Predictions of a model fitted to DFT for known or invented materials (not simulated directly)

| Crystal | Space group | Functional | Result |
|---|---|---|---|
| Lu3Ni25(10-11) | #156 | an ML model of the study of adsorption in HSE06 (starting from r²SCAN's structures) | DFT-HSE06 adsorption energy of atomic fluorine -1.57 eV |
| HfSe2 monolayer/1T-TaSe2 | - | ML-r²SCAN+rVV10 | unrelaxed work of separation W_sep 0.26 J/m2 |